Approximate values from a learned model for possibly hypothetical materials (not calculations).

indium in silver at 550 K | ML-r2SCAN meta-GGA | free energy of grain boundary segregation: -0.13 eV
selenium in copper at 400 K | ML-r2SCAN meta-GGA | free energy of grain boundary segregation: -0.86 eV
Pb in Rh at 500 K | ML-r2SCAN meta-GGA | free energy of grain boundary segregation: -0.89 eV
platinum in iridium at 400 K | ML-r2SCAN meta-GGA | free energy of grain boundary segregation: -0.34 eV
tantalum in aluminum at 750 K | ML-r2SCAN meta-GGA | free energy of grain boundary segregation: -0.31 eV
chromium in nickel at 400 K | ML-r2SCAN meta-GGA | free energy of grain boundary segregation: -0.20 eV
I in Ir at 550 K | ML-r2SCAN meta-GGA | free energy of grain boundary segregation: -1.81 eV
Pt in Al at 850 K | ML-r2SCAN meta-GGA | free energy of grain boundary segregation: -0.55 eV